Learned estimates of DFT results for real and hypothetical materials (not calculations)

K4ThZr2BiSbO12 [P-1]
functional: ML-r2SCAN meta-GGA
max. phononic bandgap width: 30 1/cm

hexagonal SrAs2O6 [P63mc, No. 186]
functional: ML-r²SCAN shifted to the HSE06 gap
n_⊥c (λ = 589 nm): 1.83

tetragonal LiAlO2 [P422, No. 89]
functional: ML-r2SCAN meta-GGA
highest lattice vibrational frequency: 941 1/cm

monoclinic Ra2Ga2SiO7 [P21, No. 4]
functional: ML-r2SCAN meta-GGA
largest squared electromechanical coupling factor for thickness-shear vibration: 0.6 %

monoclinic La6InBi2Te3 [C2/m, No. 12]
functional: ML-r²SCAN+rVV10
ρλ along the most favorable axis: 38.0 ×10⁻¹⁶ Ω m²

B2 NdCd (110) contact on α-Li2O (111)
functional: ML-r²SCAN+rVV10 with HSE06 band edges
remark: this method failed a lab check; 4f levels left out
p-SBH: 3.59 eV

monoclinic Tl2InCrBr6 [P21/c, No. 14]
functional: ML-r²SCAN+U+rVV10
electron density-of-states effective mass: 2.40 m₀

Ca14H15N3 [Cc]
functional: ML-r²SCAN+rVV10 shifted to the HSE06 gap
constringence: 8.7

cubic Ca3CdSe4 [Pm-3m, No. 221]
functional: ML-r²SCAN+rVV10
magnetization M: 0.000 μB per atom

monoclinic TlAgHgSe3 [Cm, No. 8]
functional: ML-r²SCAN+rVV10
energy width ΔE of the hyperbolic window: 0.000 eV

tetragonal CuHf(AsO4)2 [I-4m2, No. 119]
functional: ML-HSE06 hybrid DFT
estimated minimum direct band gap: 4.10 eV

orthorhombic POF3 [Pnma, No. 62]
functional: ML-r²SCAN+rVV10
electron effective mass along c: 0.67 m₀